Machine-learning estimates, not calculations

A complex of boron replacing a silicon atom and potassium in place of one carbon atom in beta-SiC was studied in ML-predicted HSE06 (remark: shallow levels aren't counted), where its E_C − ε(+2/+1) equals 1.23 eV.

An Ag atom occupying a Si site paired with a K atom at an interstitial site in silicon was studied in ML-HSE06 (remark: shallow levels aren't counted), where its charge transition level (0/-1) below the conduction band minimum equals 0.33 eV.

In on Si's site next to Ta on Si's site in zircon-type HfSiO4 was studied in ML-HSE06 (remark: shallow levels aren't counted), where its depth of the +1/0 level below the CBM equals 6.68 eV.

Substitutional W on the Se sublattice next to a vacancy on the Se site in 2H-WSe2 (P63/mmc) was studied in ML-estimated HSE06 (remark: shallow levels aren't counted), where its energy of the 0/-1 transition below the conduction band bottom equals 0.43 eV.

A Mn interstitial beside P substituting for Si in SiGe, ordered as zinc blende (the real alloy is random) was studied in ML-estimated HSE06 (remark: shallow levels aren't counted), where its +2/+1 thermodynamic level below the CBM equals 0.66 eV.

Within ML-estimated HSE06, C on O's site next to interstitial Be in rutile GeO2 (P42/mnm) (remark: shallow levels aren't counted) is found to have a charge transition level (+2/+1) below the conduction band minimum of 2.48 eV.

The nearest-neighbour configuration of a single Ca atom replacing In and Ti on the In sublattice in bixbyite In2O3 was studied in estimated HSE06 (remark: shallow levels aren't counted), where its charge transition level (+1/0) below the conduction band minimum equals 2.23 eV.

Within ML-HSE06, C on O's site next to interstitial Cu in α-Al2O3 (remark: shallow levels aren't counted) is found to have a transition level below conduction band (0/-1) of 3.45 eV.

Within ML-estimated HSE06, Ca on La's site next to In on La's site in hexagonal La2O3 (P-3m1) (remark: shallow levels aren't counted) is found to have a distance of the +1/0 level below the conduction band of 4.67 eV.

One N atom in an interstitial position adjacent to an interstitial Cl atom in C (Fd-3m) was studied in ML-estimated HSE06 (remark: shallow levels aren't counted), where its 0/-1 level below the conduction band minimum equals 0.55 eV.

The 1NN complex of the Hf-on-Si substitution with the Br-on-O substitution in α-quartz SiO2 was studied in surrogate HSE06 (remark: shallow levels aren't counted), where its CBM-referenced depth of ε(+1/-1) equals 2.26 eV.

Within ML-predicted HSE06, the first-neighbour pair formed by Ag substituting for Ga and Hf at a site normally held by Ga in zinc-blende GaAs (F-43m) (remark: shallow levels aren't counted) is found to have a transition level below conduction band (0/-1) of 1.05 eV.